Output of a DFT surrogate for real and hypothetical materials

[ML-DFT (r2SCAN)] SnZrS3 (Pnma), at 300 K: lattice thermal conductivity κ_pure of isotopically pure material = 1.77 W/(m K)
[ML-DFT (r2SCAN)] ZnTeO4 (P21/c), neutral oxygen vacancy defect, O-rich: ΔE_f = 1.97 eV
[ML-r2SCAN+rVV10] monolayer MoSi2N4 in contact with iron(110): energy per unit area to separate the interface into unrelaxed slabs = 0.44 J/m^2
[ML-r2SCAN+U] BaCuScF7 (C2): modulus of rigidity (G) = 25.2 GPa
[ML-r2SCAN+rVV10 with HSE06 band edges] tetragonal germanium dioxide (110) on top of copper gallium sulfide (101): valence band offset of the film with respect to the substrate = -2.94 eV
[ML-DFT (r2SCAN)] amorphous Hf78Pb22 oxide (remark: a learned potential made the glass): dielectric constant κ (static) = 20.4
[ML-HSE06 + spin-orbit coupling] Si1−xGex (x = 0.15625)/In0.0625Al0.9375As0.4375P0.5625 heterostructure on AlP(001) (remark: this method failed a lab check): valence band offset of the first layer with respect to the second layer = 0.55 eV
[ML-DFT (r2SCAN)] Li3GaC3 (P-3m1): modulus of rigidity (G) = 46.0 GPa
[ML-DFT (r2SCAN)] ScZnMg2 (Cmcm), neutral zinc vacancy defect, Zn-rich: ΔE_f = 1.38 eV
[ML-r2SCAN+rVV10] B38N19Si43 glass (density 2.561 g/cm³) (remark: a learned potential made the glass): Young's modulus of elasticity = 177 GPa
[ML-DFT (r2SCAN)] ZnGaN2 (C2/m), neutral nitrogen vacancy defect, N-rich: ΔE_f = 0.08 eV
[ML-r2SCAN+rVV10] Ta2O5–La2O3–SiO2 glass (41.1 mol% Ta2O5, 20.2 mol% La2O3, 38.7 mol% SiO2) (remark: a learned potential made the glass): formation energy E_f = -3.22 eV per atom
[ML-r2SCAN+rVV10 with HSE06 band edges] cuprous oxide (110) covered by ditantalum boride (211) (remark: this method failed a lab check): n-type barrier height = 0.81 eV
[ML-r2SCAN+rVV10] Tl5V2S4Cl9 (Immm): effective mass of electrons = 7.5 mₑ
[ML-r2SCAN with HSE06 band edges] Lu3Ga5O12 (Ia-3d), chromium-on-gallium substitution (remark: further charges may be stable): (0/-) CTL above the VBM = 4.71 eV
[ML-RPBE] (2 1 0) Ta4SiB surface (P4/mcc): ΔE_N (RPBE) = -2.15 eV
[ML-r2SCAN+rVV10] Mo88N7Hf5 glass (density 2.710 g/cm³) (remark: a learned potential made the glass): Young's modulus of elasticity = 232 GPa
[ML-r2SCAN+U] Cu2FeRh3O7 (R3m): formation enthalpy = -1.02 eV per atom
[ML-r2SCAN with HSE06's shift] amorphous Hf62Y27C11 oxide (remark: a learned potential made the glass; this method failed a lab check): predicted E_Tauc = 5.34 eV
[ML-hybrid DFT (HSE06)] YAgSe2 (P21/c): predicted band gap E_g = 1.79 eV
[ML-DFT (r2SCAN)] BaMgSn(PO4)2 (P-1): modulus of rigidity (G) = 22.3 GPa
[ML-DFT (r2SCAN)] Mn5Ir6Ag (Immm): formation enthalpy = -0.28 eV per atom
[ML-DFT (r2SCAN)] Zr (P63/mmc), dilute solid solution of bismuth: enthalpy of solution from the pure element = -0.94 eV
[ML-DFT (r2SCAN)] (1 1 0) La4Sn2N surface (I4/mmm): work function = 2.18 eV
[ML-DFT (r2SCAN)] NiGa contact to zinc sulfide (110): interfacial energy γ = 1.11 J/m^2
[ML-r2SCAN+rVV10] BL CdAlCl4 (remark: this method failed a lab check): work of separation W_sep = 0.165 J/m^2
[ML-DFT (r2SCAN)] (1 1 1) CoRh3 surface (Pm-3m): ΔE_CH3* (r2SCAN) = 0.44 eV
[ML-HSEsol] Na2LiSbBr4Cl2 (P-1): high-frequency dielectric constant = 3.57
[an ML model of the study of adsorption in HSE06 (starting from r2SCAN's structures)] V2Co2Au (P4/mbm), (310) surface: adsorption energy E_ads of CH3 calculated with the HSE06 hybrid functional = -0.13 eV
[ML-r2SCAN+rVV10] ZnSc2SnO6 (Fdd2): predicted band gap E_g = 3.21 eV
[ML-DFT (r2SCAN)] PtZrO4 (I41md): ε(0) = 19.1
[ML-r2SCAN+rVV10] film of SrSn2As2(0001) on germanium(111) (remark: this method failed a lab check): W_sep = 0.94 J/m^2